At the ML-r2SCAN level, Fe-W-B glass (29 at.% W and 17 at.% B, balance Fe) (remark: a learned potential made the glass) shows a formation energy of 0.18 eV per atom.
According to ML-r2SCAN+rVV10, Te-Hf glass (19 at.% Hf, balance Te) (remark: a learned potential made the glass) has a formation energy of -0.28 eV per atom.
At the ML-r2SCAN+rVV10 level, Te-Se-Ge-Si glass (17 at.% Se, 10 at.% Ge and 7 at.% Si, balance Te) (remark: a learned potential made the glass) shows a formation energy of 0.00 eV per atom.
At the ML-r2SCAN+rVV10 level, amorphous Al60Mo24Sr16 oxide (remark: a learned potential made the glass) shows a formation energy of -2.99 eV per atom.